# Surrogate-model predictions for materials that may not exist (not calculations)

1. rock-salt KF(100)/monoclinic Ga2O3(100) heterojunction, coincidence cell 2: ML-r2SCAN+rVV10 with HSE06 band edges VBO (film relative to the substrate) -1.75 eV
2. orthorhombic KCu2NbSe4 in Ama2, no. 40, substitutional manganese on the niobium site (Mn(Nb)), at the defect's most favorable μ limit: ML-r2SCAN+rVV10 with HSE06 band edges (remark: further charges may be stable) ΔHf (EF = E_VBM + Eg/2) 0.36 eV
3. tetragonal Li2Sr3Sc2O5S2 in I4/mmm, no. 139, neutral missing oxygen atom (V(O)), O-rich conditions: ML-DFT-r2SCAN defect formation energy 6.79 eV
4. Cu3Au(111) deposited on Sr-terminated SrHfO3(101): ML-r2SCAN+rVV10 (remark: this method failed a lab check) work of interfacial separation per unit area 1.02 J m-2